{"formula": "In0.25Ga0.75As/In0.125Ga0.875As0.375P0.625 on In0.1875Al0.8125As0.0625P0.9375(001)", "xc": "ML-HSE06 + spin-orbit coupling", "remark": "this method failed a lab check", "electron barrier from In0.25Ga0.75As into In0.125Ga0.875As0.375P0.625 [eV]": 0.45}
{"formula": "amorphous Si66Al24La10 oxide", "xc": "ML-r²SCAN", "remark": "a learned potential made the glass", "formation energy per atom [eV/atom]": -3.04}
{"formula": "Ge1 Pd1", "sg": "#62", "case": "Ge/Pd site exchange, charge: 0", "xc": "ML-r²SCAN", "defect formation energy E_form of a closely spaced antisite pair [eV]": 2.13}
{"formula": "ZnCu8PtRh3", "sg": "P63mc", "case": "neutral Rh vacancy, Rh-rich", "xc": "ML-r²SCAN", "formation energy [eV]": 0.98}
{"formula": "SrZnO", "sg": "Cmcm", "case": "(310) surface", "xc": "ML-r2SCAN+U+rVV10", "surface energy γ [J/m²]": 0.76}
{"formula": "Mo2 O11 P2", "sg": "#62", "case": "substitutional Mn impurity at the Mo site", "xc": "ML-r2SCAN with HSE06 band edges", "remark": "further charges may be stable", "(0/+) level relative to the valence band maximum [eV]": 1.28}
{"formula": "Ca2Pd4Ga3Sb", "sg": "P-4m2", "xc": "ML-r²SCAN", "estimated electronic band gap [eV]": 0.00}
{"formula": "C1 Os2 Si1 Th1", "sg": "#63", "case": "(110) face", "xc": "ML-r²SCAN", "electron work function [eV]": 2.92}
{"formula": "amorphous Ge26Sb17Te57", "xc": "an ML model of a learned potential", "mass density [g/cm³]": 5.75}
{"formula": "As1 In2 Sr1", "sg": "#38", "xc": "ML-r2SCAN+rVV10", "formation enthalpy [eV/atom]": -0.62}
{"formula": "BP(110) grown on BaSnO3(100)", "xc": "ML-r2SCAN+rVV10", "remark": "this method failed a lab check", "interface separation energy [J/m²]": 1.65}
{"formula": "Ba1 Cr2 Mg1 O8", "sg": "#164", "xc": "ML-r²SCAN", "hole effective mass [m0]": 2.38}
{"formula": "Pt", "sg": "Fm-3m", "case": "dilute Hf solute", "xc": "ML-r²SCAN", "dissolution energy from the elemental solute [eV]": -4.50}
{"formula": "Fe3 In1 Mg4 Pd3 Sr1", "sg": "#8", "case": "(010) face", "xc": "ML-r²SCAN", "surface energy γ [J/m²]": 1.10}
{"formula": "Ca2 Ga6 Pt1", "sg": "#164", "xc": "ML-r²SCAN", "Drude plasma energy ħΩ_p [eV]": 5.03}
{"formula": "K2 S3 Sn2", "sg": "#199", "case": "neutral vacant S site, at the S-rich extreme", "xc": "ML-r2SCAN+rVV10", "formation energy [eV]": 2.54}
{"formula": "Sn0.82As0.18 metallic glass", "xc": "ML-r2SCAN with HSE06's shift", "remark": "a learned potential made the glass; this method failed a lab check", "estimated optical band gap (Tauc) [eV]": 0.32}
{"formula": "Mg3 Mn1 Sb1 Te3 Ti1", "sg": "#65", "case": "(201) face", "xc": "ML-RPBE", "RPBE ΔE_ads(*H) [eV]": -0.07}
{"formula": "Al1 Cl1 Ge2 N2", "sg": "#62", "case": "(201) face, from the bulk band edges", "xc": "ML-r²SCAN", "ionization energy [eV]": 5.37}
{"formula": "Hf3 N1 Ti3 V1 Y2", "sg": "#221", "xc": "ML-r²SCAN", "bulk elastic modulus [GPa]": 97}
{"formula": "a-Ta0.48Hf0.24Al0.19P0.09Ox", "xc": "ML-r²SCAN", "remark": "a learned potential made the glass", "ε_s": 13.8}
{"formula": "Au6 C7 F5 Pr12", "sg": "#162", "xc": "ML-r²SCAN", "remark": "4f levels left out", "estimated electronic band gap [eV]": 0.00}
{"formula": "Cu4 Ga3 Ge5 Ni6 S2", "sg": "#115", "xc": "ML-r²SCAN", "bulk elastic modulus [GPa]": 125}
{"formula": "Be1 O5 Si2", "sg": "#62", "xc": "ML-r²SCAN", "elastic shear modulus [GPa]": 53}